Machine-learning estimates, not calculations

Cmc21 Zn2PN3(100) on R-3m RbHoO2(10-14) / surrogate r2SCAN+rVV10 / ideal work of separation 0.86 J m⁻²
LaCu$_{2}$(10-10) (P6/mmm)/SrF$_{2}$(110) (Fm-3m) / surrogate r2SCAN+rVV10 (remark: this method failed a lab check: work of separation) / ideal work of separation 0.99 J m⁻²
YPd$_{3}$(100) (Pm-3m)/BaAgP(10-10) (P6$_{3}$/mmc) / surrogate r2SCAN+rVV10 (remark: this method failed a lab check: work of separation) / ideal work of separation 1.87 J m⁻²
Cr(110) coating on Nb-terminated aluminium diboride-structured NbB$_{2}$(0001) / surrogate r2SCAN+rVV10 (remark: this method has passed no lab check, and failed one on pairs that react) / ideal work of separation 4.81 J m⁻²